Estimates from a network trained on simulations for known or invented materials:

We ran ML-r²SCAN on InLi<sub>2</sub>BSe<sub>4</sub> (C2/m, #12) (remark: without LO-TO splitting) and found that its ω<sub>max</sub>(Γ) is 656 cm^-1. When Mo<sub>2</sub>Cu<sub>3</sub>AgTe<sub>8</sub> (P2<sub>1</sub>/c, #14) is calculated with ML-r²SCAN (remark: without LO-TO splitting), the ω<sub>max</sub>(Γ) is 260 cm^-1. We ran ML-r2SCAN+rVV10 on RhRb<sub>2</sub>OBr<sub>5</sub> (Cmcm, #63) (remark: without LO-TO splitting) and found that its ω<sub>max</sub>(Γ) is 800 cm^-1. We ran ML-r²SCAN on HfBaN<sub>2</sub> (P4/nmm, #129) (remark: without LO-TO splitting) and found that its ω<sub>max</sub>(Γ) is 710 cm^-1. We ran ML-r²SCAN on InZn<sub>3</sub>FeS<sub>5</sub> (P1, #1) (remark: without LO-TO splitting) and found that its ω<sub>max</sub>(Γ) is 338 cm^-1. We ran ML-r²SCAN on RaGe<sub>2</sub>F<sub>6</sub> (C2/c, #15) (remark: without LO-TO splitting) and found that its ω<sub>max</sub>(Γ) is 546 cm^-1. When CaNdP<sub>2</sub> (P-6m2, #187) is calculated with ML-r2SCAN+rVV10 (remark: without LO-TO splitting), the ω<sub>max</sub>(Γ) is 373 cm^-1. When Na<sub>8</sub>LiMn<sub>3</sub>N<sub>15</sub> (C2/m, #12) is calculated with ML-r²SCAN (remark: without LO-TO splitting), the ω<sub>max</sub>(Γ) is 2000 cm^-1. We ran ML-r2SCANh on Ag<sub>3</sub>PS<sub>4</sub> (Pmn2<sub>1</sub>, #31) (remark: without LO-TO splitting) and found that its ω<sub>max</sub>(Γ) is 538 cm^-1. When CsS (I4/mcm, #140) is calculated with ML-r2SCAN+rVV10 (remark: without LO-TO splitting), the ω<sub>max</sub>(Γ) is 480 cm^-1. We ran ML-r2SCAN+rVV10 on Al<sub>2</sub>SiTe (I-42d, #122) (remark: without LO-TO splitting) and found that its ω<sub>max</sub>(Γ) is 468 cm^-1. We ran ML-r²SCAN on GaAsO<sub>4</sub> (R3c, #161) (remark: without LO-TO splitting) and found that its ω<sub>max</sub>(Γ) is 1004 cm^-1. When Cl4 K2 Zn1 (I4/mmm) is calculated with ML-r²SCAN (remark: without LO-TO splitting), the ω<sub>max</sub>(Γ) is 278 cm^-1. When CsCdIrF6 (P21) is calculated with ML-r²SCAN (remark: without LO-TO splitting), the ω<sub>max</sub>(Γ) is 564 cm^-1. When BaLa2O4 (Pnma) is calculated with ML-GGA-PBEsol (remark: without LO-TO splitting), the ω<sub>max</sub>(Γ) is 527 cm^-1. We ran ML-r²SCAN on Ga<sub>2</sub>Y<sub>2</sub>SrBaS<sub>8</sub> (P-1, #2) (remark: without LO-TO splitting) and found that its ω<sub>max</sub>(Γ) is 395 cm^-1.